| compound | symmetry | system | method | ionization energy [eV] |
|---|---|---|---|---|
| Rb2PbCeSe4 | P2/m | (001) slab | ML-r2SCAN+rVV10 | 2.83 |
| Na2CuF4 | P21/c | (10-2) surface | ML-r2SCAN+U+rVV10 | 5.94 |
| BaPt4O9 | Pmmn | (001) slab | ML-r²SCAN | 4.38 |
| ordered Ba0.5Ca0.5I2 | P2/c | (110) slab | ML-r2SCAN+rVV10 | 6.64 |
| BeCl2 | Pa-3 | (110) slab | ML-r²SCAN | 8.11 |
| CaAc2B10O19 | C2 | (111) slab | ML-r²SCAN | 6.38 |
| CsAlMo2O8 | P-3m1 | (0001) slab | ML-r²SCAN | 6.21 |
| Cd3TeSeS | P3m1 | (11-20) slab | ML-r2SCAN+rVV10 | 5.70 |